# Output of a DFT surrogate (not calculations)

Calculations on monolayer InSe on Cu(111) with ML-r²SCAN+rVV10 yield a unrelaxed work of separation of 0.8 J/m².
Calculations on Sc3GaO4 (P21/m) with ML-HSE06 yield a predicted band gap of 0.0 eV.
With ML-HSE06, we obtain for Al4Cd2B12Pd3O29 (Pmn2_1) a predicted band gap of 3.1 eV.
Calculations on the (001) surface of MnZn3Ag3P3F20 (P1) (from the bulk band edges) with ML-r²SCAN+U yield an ionization energy of 6.2 eV.
With ML-r²SCAN, we obtain for Ca5Hf3Ti2 (P3) an energy of formation of 0.1 eV/atom.
With an ML model of the study of adsorption in HSE06 (starting from r²SCAN+rVV10's structures), we obtain for the (100) surface of Li2AgSbS4 (I-42m) an adsorption energy of H by HSE06 of 0.3 eV.
Calculations on Pm-3m K3AuO(110) on P21/c HfO2(11-1) with ML-r²SCAN+rVV10 with HSE06 band edges yield a valence offset (film less substrate) of 3.7 eV.
Calculations on a Rh(001) coating on SnO2-terminated BaSnO3(001) with ML-r²SCAN+rVV10 with HSE06 band edges yield an electron barrier of 0.3 eV.